Estimated by a model fitted to DFT

Crystal & Functional & Remark & Ideal work of separation [J/m²] \\
\hline
Pd(111)/Bi$_{2}$Te$_{3}$(0001) stack & surrogate r²SCAN+rVV10 & this method failed a lab check: work of separation & 1.64 \\
Cr$_{2}$AlC(0001)/ScS(100) stack & surrogate r²SCAN+rVV10 & - & 2.42 \\
P-3m1 Ta2C(10-10) on C2/c GdNbO4(010) & surrogate r²SCAN+rVV10 & this method failed a lab check: work of separation & 2.22 \\
BaPd(111)/Sb$_{2}$Te(0001) stack & surrogate r²SCAN+rVV10 & - & 1.06 \\
Pm-3m Cu3Au(100) on I4/m Nb5Te4(110) & surrogate r²SCAN+rVV10 & - & 1.65 \\
LaCuOS(102)/AgInS$_{2}$(110) stack & surrogate r²SCAN+rVV10 & - & 0.88 \\
AlB$_{2}$(0001)/Ti$_{3}$Ge(101) stack & surrogate r²SCAN+rVV10 & - & 4.71 \\
P63mc MoN(10-10) on Pnnm CrB4(101) & surrogate r²SCAN+rVV10 & - & 4.21 \\
Cmcm Hf3AlN(001) on Fm-3m Pt(100) & surrogate r²SCAN+rVV10 & - & 6.01 \\
P-4m2 AlInP2(001) [zincblende (100)] on Im-3 IrP3(100) & surrogate r²SCAN+rVV10 & - & 1.35 \\
CaTi$_{2}$O$_{4}$(001)/Ru(10$\bar{1}$0) stack & surrogate r²SCAN+rVV10 & - & 2.54 \\
BaSnO$_{3}$(100)/AgGaSe$_{2}$(101) stack & surrogate r²SCAN+rVV10 & - & 0.65 \\